{"compound": "Sn2AlAu5", "space_group": "I4/mcm, no. 140", "method": "ML-r2SCAN", "orientation-averaged linear expansion coefficient α(300 K) [10⁻⁶/K]": 20.5}